Predictions of a model fitted to DFT for real and hypothetical materials.

DyCdIn (P6̄2m) by ML-r2SCAN meta-GGA => B0 69 GPa